At the ML-r²SCAN level, a neutral B vacancy in LiB2 (space group P63/mmc) (B-rich) shows a formation energy of 2.0 eV.
According to ML-RPBE, the Co2Y (013) surface (space group Pnma, no. 62) has an adsorption energy of CO by RPBE of -2.1 eV.